Output of a DFT surrogate for known or invented materials (not simulated directly)

1. V3Si/6H-SiC(000-1) Schottky junction: ML-r2SCAN interfacial energy σ 2.0 J/m²
2. HfPdGa2 [P4/nmm]: ML-r2SCAN room-temperature resistivity 24 μΩ-cm
3. TiGa3/3C-SiC(001) Schottky junction: ML-r2SCAN interfacial energy σ 2.1 J/m²
4. Ir [Fm-3m], dilute Pt solute: ML-r2SCAN impurity solution energy relative to its pure element 0.3 eV
5. amorphous Ti73Ca27 oxynitride with 37% N: ML-r²SCAN+rVV10 (remark: a learned potential made the glass) formation energy -2.7 eV per atom
6. KYGeSe4 [P21/c]: ML-r²SCAN+rVV10 modulus of rigidity (G) 14 GPa
7. ReOs3Ir3 [P63/m], (12-30)-oriented surface: ML-r2SCAN work function Φ 5.2 eV
8. amorphous Bi2O3-B2O3-La2O3-GeO2 (25 mol% B2O3, 17.6 mol% La2O3 and 14.8 mol% GeO2, balance Bi2O3): ML-r²SCAN+rVV10 (remark: a learned potential made the glass) formation energy -2.2 eV per atom
9. GaInP2 [P-4m2], P on In's site: ML-r²SCAN with HSE06 band edges (remark: further charges may be stable) donor level (+/0) above Ev 1.1 eV
10. LiYVWO6 [R3]: ML-r2SCAN (remark: without LO-TO splitting) top zone-centre optical mode 757 cm⁻¹
11. LiMgAlO3 [Imm2]: ML-HSE06 high-frequency relative permittivity 3.0
12. NaCa3C16H3 [P3m1]: ML-r²SCAN+rVV10 incompressibility 111 GPa
13. KCdPdF7 [Pmna]: ML-PBE0 high-frequency relative permittivity 2.4
14. amorphous La2O3-SiO2-ZrO2-Y2O3 (33.1 mol% SiO2, 16.5 mol% ZrO2 and 5.3 mol% Y2O3, balance La2O3): ML-r²SCAN+rVV10 (remark: a learned potential made the glass) formation energy -3.6 eV per atom
15. SrVO3 on AlP(110): ML-r²SCAN with HSE06 band edges (remark: this method failed a lab check) n-type Schottky barrier height 1.5 eV
16. Bi [R-3m], dilute Rh solute: ML-r²SCAN+rVV10 impurity solution energy relative to its pure element 1.2 eV